Machine-learning estimates, not calculations

Bi2Ir2O7 (111) covered by VTc (111) | ML-r2SCAN+rVV10 | work of separation: 3.8 J/m²
CuPN2 (110) covered by SrUO4 (01-12) | ML-r2SCAN+rVV10 | work of separation: 1.6 J/m²
Fm-3m YPo(100) on P4/mbm Mo3B2(201) | ML-r2SCAN+rVV10 | work of separation: 2.1 J/m²
Pr2O2Se (0001) covered by trigonal La2O3 (0001) | ML-r2SCAN+rVV10 | work of separation: 2.3 J/m²
NbAs (001) covered by W5Si3 (100) | ML-r2SCAN+rVV10 | work of separation: 4.4 J/m²
Pm-3n Nb3Ge(110) on Pnma GeS(001) | ML-r2SCAN+rVV10 (remark: this method failed a lab check: work of separation) | work of separation: 3.6 J/m²
LaRh (010) covered by Nb2B3 (010) | ML-r2SCAN+rVV10 | work of separation: 2.5 J/m²
Nb4O5 (201) covered by LaPb3 (111) | ML-r2SCAN+rVV10 | work of separation: 1.5 J/m²
ZrTe (10-11) covered by IrSi (011) | ML-r2SCAN+rVV10 | work of separation: 2.9 J/m²
Rh(111) on Ta2C(0001) (anti-CdI2 structure) | ML-r2SCAN+rVV10 (remark: this method has passed no lab check, and failed one on pairs that react) | work of separation: 6.4 J/m²
SnSe (100) (Pnma) covered by RuO2 (101) | ML-r2SCAN+rVV10 (remark: this method failed a lab check: work of separation) | work of separation: 0.9 J/m²
MgO (100) covered by Gd3BiO3 (001) | ML-r2SCAN+rVV10 | work of separation: 0.6 J/m²
Cr2O3 (01-12) covered by Nb2B3 (010) | ML-r2SCAN+rVV10 (remark: this method failed a lab check: work of separation) | work of separation: 2.9 J/m²
Pbcn MgNb2O6(100) on Fd-3m MgAl2O4(111) | ML-r2SCAN+rVV10 | work of separation: 3.4 J/m²
Ni3Si (110) covered by Cu (100) | ML-r2SCAN+rVV10 | work of separation: 4.2 J/m²
W2B (101) (CuAl2 type)–Ca (111) interface | ML-r2SCAN+rVV10 (remark: this method has passed no lab check, and failed one on pairs that react) | work of separation: 2.6 J/m²
Ni3Ge (110) covered by TbZn (110) | ML-r2SCAN+rVV10 | work of separation: 4 J/m²
Cs2S (101) covered by Zn (0001) | ML-r2SCAN+rVV10 (remark: this method failed a lab check: work of separation) | work of separation: 0.5 J/m²
Co2MnGa (111) covered by NbIr3 (111) | ML-r2SCAN+rVV10 | work of separation: 5 J/m²
Pb2ZrTiO6 (110) [perovskite (100)] covered by NaLuS2 (10-14) | ML-r2SCAN+rVV10 | work of separation: 1.6 J/m²
Pm-3m NdZn(110) on Pm-3m SrTiO3(100) | ML-r2SCAN+rVV10 (remark: this method failed a lab check: work of separation) | work of separation: 2 J/m²
MgV2O6 (001) covered by Er2O2Se (0001) | ML-r2SCAN+rVV10 | work of separation: 1 J/m²
LiAlGe (110) covered by NbAs (101) | ML-r2SCAN+rVV10 (remark: this method failed a lab check: work of separation) | work of separation: 1.9 J/m²
Cmcm La3TaO7(001) on I-42d ZnGeAs2(100) | ML-r2SCAN+rVV10 | work of separation: 1.2 J/m²